Crystal  Functional  Remark  Electron barrier [eV]
monolayer h-BN in contact with Mg(10-10)  ML-r2SCAN+rVV10 with HSE06 band edges  this method failed a lab check  2.2
monolayer BiOBr in contact with graphite  ML-r2SCAN+rVV10 with HSE06 band edges  this method failed a lab check  -0.2
monolayer MoS2 in contact with VSe2  ML-r2SCAN+rVV10 with HSE06 band edges  this method failed a lab check  1.0
monolayer HfS2 in contact with As(01-12)  ML-r2SCAN+rVV10 with HSE06 band edges  this method failed a lab check  0.3
monolayer phosphorene in contact with Td-WTe2  ML-r2SCAN+rVV10 with HSE06 band edges  this method failed a lab check  0.9
monolayer antimonene on Ru(10-10)  ML-r2SCAN+rVV10 with HSE06 band edges  this method failed a lab check  1.0
monolayer arsenene in contact with IrO2(110)  ML-r2SCAN+rVV10 with HSE06 band edges  this method failed a lab check  0.7
monolayer ZrS2 in contact with Ni(100)  ML-r2SCAN+rVV10 with HSE06 band edges  this method failed a lab check  0.5
monolayer MoS2 in contact with Re(10-10)  ML-r2SCAN+rVV10 with HSE06 band edges  this method failed a lab check  0.7
monolayer SnO in contact with Ir(111)  ML-r2SCAN+rVV10 with HSE06 band edges  this method failed a lab check  1.7
monolayer WSSe (S side down) in contact with Cu3Au(111)  ML-r2SCAN+rVV10 with HSE06 band edges  this method failed a lab check  0.5
monolayer ZrS3 in contact with Re(10-10)  ML-r2SCAN+rVV10 with HSE06 band edges  this method failed a lab check  0.1